Estimated by a model fitted to DFT

Task: estimate the ML-r²SCAN+rVV10 result for Hf3Si2(111) (P4/mbm)/NbP(101) (I41md).
Answer: W_sep 3.94 J/m2

Q: What does ML-r²SCAN+rVV10 give for Mo3Te4(10-11) (R-3)/BaTe(100) (Fm-3m) (remark: this method failed a lab check: work of separation)?
A: The W_sep is 0.62 J/m2.

Q: What does ML-r²SCAN+rVV10 give for TaN(10-10) (P-6m2)/Ag4SiO4(101) (P42/n) (remark: this method failed a lab check: work of separation)?
A: The W_sep is 1.33 J/m2.

Task: estimate the ML-r²SCAN+rVV10 result for Pm-3n Mo3Ga(100) on R-3m Ba3Nb2O8(01-12) (remark: this method failed a lab check: work of separation).
Answer: W_sep 1.25 J/m2

Q: What does ML-r²SCAN+rVV10 give for Fm-3m CaTe(100) on I-42m Cu2HgSiTe4(001)?
A: The W_sep is 0.64 J/m2.

Q: What does ML-r²SCAN+rVV10 give for TiSi(110) (Pnma)/W(110) (Pm-3n)?
A: The W_sep is 5.54 J/m2.

Task: estimate the ML-r²SCAN+rVV10 result for Pd16S7(110) (I-43m)/BPO4(100) (I-4) (remark: this method failed a lab check: work of separation).
Answer: W_sep 0.56 J/m2

Task: estimate the ML-r²SCAN+rVV10 result for Pnma Sr2Si(100) on P2/c ScTaO4(010).
Answer: W_sep 1.01 J/m2

Q: What does ML-r²SCAN+rVV10 give for Rh(001) on a Li-terminated LiAlO2(101) (γ-LiAlO2 structure) substrate (remark: this method failed a lab check: a work of adhesion's change between two substrates)?
A: The W_sep is 0.98 J/m2.

Task: estimate the ML-r²SCAN+rVV10 result for GaPO4(0001) (P3121)/ZnSnF6(01-12) (R-3).
Answer: W_sep 0.85 J/m2

Task: estimate the ML-r²SCAN+rVV10 result for P21/m TaS3(10-1) on Fm-3m Ni(110).
Answer: W_sep 2.09 J/m2

Q: What does ML-r²SCAN+rVV10 give for SrGd2O4(001) (Pnma)/YF3(010) (Pnma)?
A: The W_sep is 1.23 J/m2.

Task: estimate the ML-r²SCAN+rVV10 result for PtTe2(0001) (P-3m1)/Ta4N5(001) (I4/m).
Answer: W_sep 1.1 J/m2

Q: What does ML-r²SCAN+rVV10 give for NiAl(110) on B-ended ReB2(0001) (rhenium diboride structure) (remark: this method has passed no lab check, and failed one on pairs that react)?
A: The W_sep is 2.72 J/m2.

Q: What does ML-r²SCAN+rVV10 give for Pt(111) (Fm-3m)/HgF2(111) (Fm-3m) (remark: this method failed a lab check: work of separation)?
A: The W_sep is 1.37 J/m2.

Task: estimate the ML-r²SCAN+rVV10 result for PbTiO3(100) (P4mm)/ZnCl2(010) (Pna21).
Answer: W_sep 0.7 J/m2

Task: estimate the ML-r²SCAN+rVV10 result for Mo3B2(110) (P4/mbm)/MoSi2(101) (I4/mmm).
Answer: W_sep 5.25 J/m2

Q: What does ML-r²SCAN+rVV10 give for Ti(0001) on a WSi-terminated W5Si3(110) (W5Si3 structure) substrate (remark: this method has passed no lab check, and failed one on pairs that react)?
A: The W_sep is 5.01 J/m2.

Q: What does ML-r²SCAN+rVV10 give for Au(111) (Fm-3m)/AlF3(10-14) (R-3c) (remark: this method failed a lab check: work of separation)?
A: The W_sep is 0.34 J/m2.

Q: What does ML-r²SCAN+rVV10 give for Ta4AlC3(0001) (P63/mmc)/Pd7Se4(110) (P21212)?
A: The W_sep is 3.8 J/m2.

Q: What does ML-r²SCAN+rVV10 give for TaC(100) (Fm-3m)/MoP2(010) (Cmc21)?
A: The W_sep is 1.44 J/m2.

Q: What does ML-r²SCAN+rVV10 give for TmMg(110) (Pm-3m)/Ag(111) (Fm-3m)?
A: The W_sep is 2.36 J/m2.

Task: estimate the ML-r²SCAN+rVV10 result for I4/mcm Ta5Si3(101) on I4/mcm Ta2Ni(211).
Answer: W_sep 4.62 J/m2

Q: What does ML-r²SCAN+rVV10 give for Pt(110) (Fm-3m)/Mg2Ge(110) (Fm-3m) (remark: this method failed a lab check: work of separation)?
A: The W_sep is 3.82 J/m2.